Estimates, from a fitted model

For each compound: ML-estimated forbidden gap [eV]; ML-estimated volume per atom [Å^3]; ML-estimated formation enthalpy [eV per atom]; ML-estimated Debye θ [kelvins]
YRhO3 is 1.8 11.33 -2.50 472
As1.92Ge0.08Os is 0.8 16.76 -0.27 392
Ca2.85Sr0.15Cu2Cl2O4 is 1.4 14.60 -2.28 386
Ba6Ag3.97Sn3.03S16 is 2.2 25.6 -1.31 230
LiNb0.44Ta0.56O3 is 4.0 10.55 -2.88 505
Nb3O12RbW2 is 1.9 13.76 -2.57 395
Gd(HS)3 is 3.4 15.70 -0.99 276
ErBrO is 5.6 20.0 -3.28 230
Sc2La8Se15 is 1.2 26.5 -2.18 239
Rb4Sn3PbBr12 is 1.9 37.7 -1.33 131
NbPtN3 is 1.1 11.23 -0.21 416
Ba2ZnTeO6 is 3.7 13.65 -2.36 382
LuP0.9As0.1O4 is 7.8 11.63 -3.30 482
Li0.07CsW1.93O6 is 3.2 15.53 -2.27 294
BaSrTa2Se7 is 1.1 26.8 -1.36 177
NaTiAg3Se4 is 1.6 25.4 -0.68 159
SrGa2SiS6 is 3.6 22.0 -1.27 298
Nd7Cl9O6 is 4.7 19.65 -3.36 296
GeS1.4O0.6 is 3.6 21.8 -0.84 277
K3Eu3Sb4Te12 is 0.70 35.5 -0.86 139
CuTa2V2O11 is 1.8 13.24 -2.50 387
Hf2Ag6Te3S13 is 1.6 23.0 -0.50 185
Ce0.95Gd0.05ClO is 3.1 19.09 -3.51 323
Cs2Cr2Hg3Se7 is 1.4 30.5 -0.68 127